ML estimates for materials that may not exist (not first-principles results)

Calculations on amorphous Al86Fe14 oxide with ML-r²SCAN+rVV10 (remark: a learned potential made the glass) yield a Young's modulus of 154 GPa.
Calculations on amorphous silicon barium aluminum oxynitride (Ba/(Si+Ba+Al) = 0.08, Al/(Si+Ba+Al) = 0.06, N/(N+O) = 0.69) with ML-r²SCAN+rVV10 (remark: a learned potential made the glass) yield a Young's modulus of 165 GPa.